Machine-learning estimates, not calculations

{"compound": "4H-SiC", "space_group": "P63mc", "system": "one B atom in place of a host Si atom directly beside Sb on the C sublattice", "method": "surrogate HSE06", "remark": "shallow levels aren't counted", "ε(+1/0) above the valence band maximum [eV]": 0.67}
{"compound": "wurtzite AlN", "space_group": "P63mc", "system": "K replacing an Al atom paired with a missing Al atom", "method": "ML-HSE06", "remark": "shallow levels aren't counted", "transition level for -4/-5 relative to the VBM [eV]": 3.71}
{"compound": "monoclinic HfO2", "space_group": "P21/c", "system": "1NN complex of the Te-on-O substitution with Mn on the Hf sublattice", "method": "surrogate HSE06", "remark": "shallow levels aren't counted", "+5/+4 ionization level above the VBM [eV]": 1.13}
{"compound": "bulk hexagonal BN", "system": "one Cl atom in an interstitial position with one Se atom in place of a host N atom as its nearest neighbour", "method": "ML-estimated HSE06", "remark": "shallow levels aren't counted", "E(+1/0) − E_VBM [eV]": 1.99}